Within an ML model of a dielectric-dependent hybrid+SOC, Sr0.5Ca0.5TiO3/AgTa0.25Nb0.75O3 on SrTiO3(001) (remark: this method failed a lab check) is found to have an electron barrier from the first layer into the second of -0.6 eV. CaSnO3/NaSbO3, strained to AgTaO3 (001) was studied in an ML model of a dielectric-dependent hybrid+SOC (remark: this method failed a lab check), where its electron barrier from the first layer into the second equals -2.0 eV. LaGaO3/SrGeO3 on KTaO3(001) was studied in an ML model of a dielectric-dependent hybrid+SOC (remark: this method failed a lab check), where its electron barrier from the first layer into the second equals -3.2 eV. Sr0.5Ca0.5SnO3/Sr0.5Pb0.5SnO3 on NdGaO3(001) was studied in an ML model of a dielectric-dependent hybrid+SOC (remark: this method failed a lab check), where its electron barrier from the first layer into the second equals -0.3 eV. Within an ML model of a dielectric-dependent hybrid+SOC, PbTi0.25Ge0.75O3/LaGaO3 on SrTiO3(001) (remark: this method failed a lab check) is found to have an electron barrier from the first layer into the second of 2.1 eV. Within an ML model of a dielectric-dependent hybrid+SOC, PbHf0.75Ge0.25O3/PbTiO3 on SrTiO3(001) (remark: this method failed a lab check) is found to have an electron barrier from the first layer into the second of -0.5 eV. Within an ML model of a dielectric-dependent hybrid+SOC, BaTi0.5Ge0.5O3/La0.5Bi0.5Ga0.25Sc0.75O3 on SrTiO3(001) (remark: this method failed a lab check) is found to have an electron barrier from the first layer into the second of 0.3 eV. Within an ML model of a dielectric-dependent hybrid+SOC, La0.5Bi0.5ScO3/Sr0.5Ca0.5TiO3, strained to LaScO3 (001) (remark: this method failed a lab check) is found to have an electron barrier from the first layer into the second of -0.9 eV. β-Al1.5Ga0.5O3/β-Ga2O3 on β-Al0.5In0.5GaO3(010) was studied in an ML model of a dielectric-dependent hybrid+SOC (remark: this method failed a lab check), where its electron barrier from the first layer into the second equals -1.4 eV. PbHfO3/PbSn0.5Ti0.5O3, strained to BaZr0.75Hf0.25O3 (001) was studied in an ML model of a dielectric-dependent hybrid+SOC (remark: this method failed a lab check), where its electron barrier from the first layer into the second equals -0.4 eV. LaInO3/PbSnO3, strained to NdScO3 (001) was studied in an ML model of a dielectric-dependent hybrid+SOC (remark: this method failed a lab check), where its electron barrier from the first layer into the second equals -1.5 eV. LaGa0.75Lu0.25O3/NaNbO3 on BaTiO3(001) was studied in an ML model of a dielectric-dependent hybrid+SOC (remark: this method failed a lab check), where its electron barrier from the first layer into the second equals -3.0 eV.